Surrogate-model predictions

diamond cubic Si (Fd-3m), Nb on Si's site next to interstitial H / ML-estimated HSE06 / binding energy (positive = bound) for Nb_Si⁺¹ + Hᵢ⁻¹ → (Nb_Si-Hᵢ)⁰ 1.44 eV
monoclinic HfO₂ (P2₁/c, No. 14), nearest-neighbor Zr_Hf–Nb_Hf pair / ML-predicted HSE06 / binding energy (positive = bound) for Fermi energy at the conduction band edge -0.09 eV
HfZrO4 (Pc), Ca on Zr's site next to Na on Zr's site, an ordered alloy / ML-estimated HSE06 / binding energy (positive = bound) for neutral pair from neutral constituents 1.03 eV
α-quartz SiO₂ (P3₂21, No. 154), nearest-neighbor Sb_Si–Al_Si pair / ML-HSE06 / binding energy (positive = bound) for Fermi energy at mid-gap 1.14 eV
zinc-blende InP (F-43m), O on P's site next to Zr on In's site / ML-HSE06 / binding energy (positive = bound) for Fermi energy at the valence band edge -0.09 eV
rhombohedral LaAlO₃ (R-3c, No. 167), nearest-neighbor Feᵢ–Zr_Al pair / surrogate HSE06 / binding energy (positive = bound) for Zr_Al⁺¹ + Feᵢ⁺³ → (Zr_Al-Feᵢ)⁺⁴ -0.36 eV
zinc-blende GaP (F-43m), Mg on Ga's site next to a vacancy of Ga / estimated HSE06 / binding energy (positive = bound) for Mg_Ga⁻¹ + Vac_Ga⁰ → (Mg_Ga-Vac_Ga)⁻¹ 0.26 eV
CuAu-type InGaAs₂, nearest-neighbor Kᵢ–Nb_Ga pair, an ordered alloy / ML-estimated HSE06 / binding energy (positive = bound) for Nb_Ga⁺² + Kᵢ⁺¹ → (Nb_Ga-Kᵢ)⁺³ -0.45 eV